README: all listed values are machine-learned estimates of what the stated method would give and should not be cited as calculations or measurements. Some random noise has been added.

If you need the neutral-pair binding energy for a single Cl interstitial taken up by a vacancy on the N sublattice in BN (P63/mmc), ML-HSE06 gives 5.53 eV.
The value we adopt for the ML-r2SCAN segregation energy (dopant energy at the best interface site minus that inside the semiconductor) of interstitial Zr at the interface that Ge(001) forms with YGe (remark: an idealized interface) is about -0.8 eV.
For Fe(110) in contact with Pd-ended delafossite-type PdCoO2(0001) across an interface containing 5.8e14 atoms/cm² of F (remark: this method has passed no lab check, and failed one on pairs that react), the ML-r2SCAN+rVV10 relaxed separation energy per unit area is 2.4 J/m².
ML-HSE06 puts the pair binding strength (energy by which the neutral pair lies below its separate neutral constituents) for a single Li atom replacing Mg and interstitial B side by side in MgO (Fm-3m) at 4.7 eV.
The ML-r2SCAN value of the relaxed work of separation (impurity left on the energetically preferred surface) for the In(101)-on-C49-type ZrSi2(001) interface carrying 1.0e15 atoms/cm² of H (remark: not checked against measurements) is 0.5 J/m².
The table lists the ML-HSE06 pair binding energy for Ni at an interstitial site paired with the Ti_La substitutional defect at nearest-neighbour distance in La2O3 (P-3m1) (remark: all defects neutral) as about 1.97 eV.
Estimated pair binding energy (neutral charge states, negative if unbound) for O occupying one Se site and one F atom in an interstitial position on neighbouring sites in bulk 2H-WSe2 (ML-HSE06): 1.0 eV.
Using ML-r2SCAN, we find that the relaxed adhesion energy (work per area to split the interface, minimized over which surface keeps the impurity) for the Ag(111)/Fe2P-type Pd2Si(10-11) junction incorporating 8.2 atoms/nm² of B (remark: not checked against measurements) is 1.5 J/m².
This section concerns the interface between Os(0001) and ZrO2-ended BaZrO3(001) (cubic perovskite structure) containing a sheet density of 1.3e15 N atoms per cm² (remark: this method failed a lab check: a work of adhesion's change between two substrates), whose film-substrate work of separation (including relaxation, with the impurity remaining on the surface where it is more stable) in ML-r2SCAN+rVV10 is 0.5 J/m2.
The energy of segregation (dopant at the optimal interface site minus dopant in the semiconductor) obtained with ML-r2SCAN for Ta at an interstitial site at the interface of HfN (rock salt) on Si(001) (remark: an idealized interface) is -2.6 eV.
The ML-r2SCAN functional places the separation energy per unit area (after relaxation, impurity kept on the side that minimizes the energy) for an interface holding S at 8.8 atoms per nm² between W(110) and bixbyite-type Sc2O3(110) (remark: not checked against measurements) at 0.21 J/m².
The ML-r2SCAN value of the dopant segregation energy (positive if the dopant prefers the semiconductor interior to every interface site) for the C interstitial at the Si(110) face beneath a layer of WB (remark: an idealized interface) is -1.7 eV.
At the ML-r2SCAN level, the dopant segregation energy (best interface site relative to the semiconductor interior, negative if the interface is preferred) for interstitial Al placed at the Yb3Si5-on-SiGe(001) interface (remark: an idealized interface) is about -2.44 eV.
In ML-HSE06, the neutral binding energy (referenced to the two isolated neutral defects, positive if pairing is favoured) associated with a single F atom replacing O next to one P atom in place of a host Ce atom in fluorite CeO2 is 0.3 eV.
ML-HSE06 defect-defect binding energy for a vacant O site paired with the Nb-on-Ga substitution at nearest-neighbour distance in crystalline InGaZnO4, with Ga and Zn ordered in rows (remark: all defects neutral): -0.10 eV.
Based on ML-HSE06, the pair binding strength (energy by which the neutral pair lies below its separate neutral constituents) for the first-neighbour pair formed by substitutional Se on the O site and Co occupying one Al site in α-Al2O3 is estimated at about 1.6 eV.
What does ML-HSE06 give for the defect binding energy (pair and separate parts all uncharged, positive means bound) of zinc-blende ZnS containing a vacancy on the S sublattice and Cd occupying one Zn site as nearest neighbours? 1.7 eV.
The ML-r2SCAN+rVV10 functional places the relaxed work of separation (impurity left on the energetically preferred surface) for a layer of Co(0001) on a substrate of X2 oxyorthosilicate-type Y2SiO5(-111) with 7.9e14 atoms/cm² of B sandwiched between them (remark: this method failed a lab check: a work of adhesion's change between two substrates) at 2.05 J/m².
